# A fitted model's guesses for possibly hypothetical materials

ML-r²SCAN+rVV10 gives orthorhombic NaSb2Te2(011) [#71] a surface formation energy of 0.31 J/m².
ML-r²SCAN gives Ca3Rh2Ge3O12 garnet(100) a surface formation energy of 1.77 J/m².
ML-r²SCAN predicts that the (001) surface of AlNbO4 [P-1] has a surface formation energy of 0.86 J/m².
ML-r²SCAN gives monoclinic Mn5O8(11-1) [#12] a surface formation energy of 0.96 J/m².
ML-r²SCAN gives orthorhombic Sc3Zr2Rh3(010) [#63] a surface formation energy of 1.34 J/m².
ML-r²SCAN predicts that cubic LiTl(100) [#227] has a surface formation energy of 0.47 J/m².
ML-r²SCAN predicts that the (102) surface of Nb3B2O8 [P21/c] has a surface formation energy of 1.04 J/m².
ML-r²SCAN predicts that the (211) surface of NiTa2O6 [Pbcn] has a surface formation energy of 1.29 J/m².